Neural-network predictions for possibly hypothetical materials:

a Ti3Y gate electrode on HfO2 was studied in ML-r2SCAN meta-GGA (remark: a learned potential made the glass), where its unrelaxed W_ad equals 3.95 J/m². a crystalline TaYN2 gate electrode on ZrO2 was studied in ML-r2SCAN meta-GGA (remark: a learned potential made the glass), where its unrelaxed W_ad equals 2.51 J/m².